Properties predicted by machine learning for known or invented materials (not first-principles results).

ML-RPBE run on orthorhombic Pd2Pt (Pnma), (101) facet finished: surface energy = 1.33 J/m2